# Values estimated by a neural network for known or invented materials

a Cu$_{2}$As/SiGe (110) Schottky junction was studied in ML-r²SCAN with HSE06 band edges (remark: this method failed a lab check), where its barrier height Φ$_{Bn}$ equals 0.70 eV. Within an ML model of a dielectric-dependent hybrid + SOC, the interface of NaNbO$_{3}$ with CaZr$_{0.75}$Ti$_{0.25}$O$_{3}$, coherently strained to (001)-oriented PbTiO$_{3}$ (remark: this method failed a lab check) is found to have a valence-band edge of the first layer above that of the second layer of 0.31 eV. CuZn (110) on top of NaTaO$_{3}$ (120) was studied in ML-r²SCAN+rVV10 (remark: this method failed a lab check), where its work of separation W$_{sep}$ equals 0.60 J/m2. Within ML-r²SCAN, a neutral vacant Se site (Va$_{Se}$) in BaSiSe$_{3}$ (No. 62) (Se-rich limit) is found to have an E$_{f}$ of 1.95 eV. Within ML-r²SCAN+rVV10, a-Si$_{0.71}$B$_{0.29}$O$_{1.087}$N$_{0.512}$ (remark: a learned potential made the glass) is found to have a gravimetric density of 2.33 g/cm^3. Within ML-r²SCAN, LaIrRhAl (F-43m) is found to have a modulus of elasticity in shear of 25.9 GPa. Within ML-r²SCAN+rVV10 with HSE06 band edges, monolayer arsenene on Sn(100) (remark: this method failed a lab check) is found to have a barrier height Φ$_{Bn}$ of 0.70 eV. Within ML-r²SCAN, magnesium tungsten oxide (No. 5) (temperature: 300) is found to have an average lattice thermal conductivity κ$_{L}$ at room temperature without isotope scattering (Boltzmann transport equation, r2SCAN) of 5.0 W m-1 K-1. Within ML-r²SCAN, MnSi on top of a-Al$_{2}$O$_{3}$ (remark: a learned potential made the glass) is found to have an unrelaxed W$_{sep}$ of 0.97 J/m2. Within ML-r²SCAN, ordered SrSn$_{1.5}$Ge$_{0.5}$ (No. 15) is found to have a bulk modulus K of 37.7 GPa. a Ta/3C-SiC (110) Schottky junction was studied in ML-r²SCAN with HSE06 band edges (remark: this method failed a lab check), where its barrier height Φ$_{Bn}$ equals 0.33 eV. C9H13Cl2N3O (P-1) was studied in ML-HSE, where its electronic contribution to the dielectric constant equals 2.85. Y$_{2}$TaZnCo$_{3}$ (No. 29) was studied in ML-r²SCAN, where its mean linear CTE at room temperature equals 9.9 10⁻⁶/K. lanthanum stannate (No. 227) was studied in ML-r²SCAN+rVV10, quasi-harmonic to first order, where its average linear CTE at room temperature (r2SCAN) equals 7.0 10⁻⁶/K. Within ML-r²SCAN, HgPdAs2O7 (C2/c) (remark: without LO-TO splitting) is found to have a top zone-centre optical mode of 916 cm-1. Within ML-r²SCAN, a HfN/Si (001) Schottky junction, with Ga segregated at the interface is found to have an interface energy of 1.27 J/m2. Sc$_{3}$Zr on top of a-HfSiO$_{4}$ was studied in ML-r²SCAN (remark: a learned potential made the glass; this method failed a lab check), where its effective work function equals 3.73 eV. ordered MnAl$_{0.5}$Ga$_{4.5}$ (No. 123) was studied in ML-r²SCAN, where its unscreened plasma frequency equals 4.67 eV. Ag vacancy (Va$_{Ag}$) diffusion in AgRhSnS$_{4}$ (No. 74) (ion charge: 2, path: the easiest) was studied in ML-r²SCAN+rVV10 on a learned potential's paths, where its migration barrier equals 0.79 eV. B$_{2}$PO$_{4}$ (No. 2) was studied in ML-r²SCAN+U, where its bulk modulus K equals 27.2 GPa. amorphous 56.4SiO$_{2}$–22.7Y$_{2}$O$_{3}$–20.9TiO$_{2}$ (mol%) was studied in ML-HSE (remark: a learned potential made the glass), where its estimated bandgap energy with band tails included equals 4.67 eV. Within ML-r²SCAN, Zr$_{2}$Ni$_{3}$ (No. 63) is found to have an unscreened plasma frequency of 3.39 eV. Within ML-r²SCAN, Y$_{3}$Zn$_{4}$Si$_{2}$ (No. 189) is found to have an unscreened plasma frequency of 2.79 eV. the (30$\bar{3}$1) Ti$_{3}$Se$_{3}$S surface (No. 176) was studied in ML-r²SCAN, where its r²SCAN ΔE$_{ads}$(O) equals -1.77 eV. Mg$_{3}$Cd$_{2}$Hg$_{2}$Se$_{4}$S$_{3}$ (No. 14) was studied in ML-r²SCAN and r²SCAN+rVV10, where its low-frequency dielectric constant equals 10.7. Within ML-r²SCAN+U, the (1 2 0) BeMn$_{4}$O$_{5}$ surface (No. 82) is found to have an ionisation energy of 4.38 eV. the (1 1 0) HfGaSi surface (No. 216) was studied in ML-r²SCAN, where its workfunction equals 4.13 eV. crystalline Zr$_{3}$WC$_{4}$ on top of a-HfSiO$_{4}$, interfacial oxygen 4.5 nm⁻² was studied in ML-r²SCAN (remark: a learned potential made the glass; this method failed a lab check), where its effective work function equals 3.99 eV. GaCu3As2O12 (Immm) was studied in ML-r²SCAN, where its bulk modulus K equals 143 GPa. Within ML-r²SCAN, Fe$_{3}$Ti on top of a-Al$_{2}$O$_{3}$ (remark: a learned potential made the glass) is found to have an unrelaxed W$_{sep}$ of 2.83 J/m2. Within ML-r²SCAN+rVV10, Sr$_{3}$LaRu$_{2}$Au$_{4}$Se$_{10}$ (No. 165) (remark: without LO-TO splitting) is found to have a top zone-centre optical mode of 262 cm-1. Sc4NbOs4Rh (P4/m) was studied in ML-r²SCAN, where its bulk modulus K equals 195 GPa.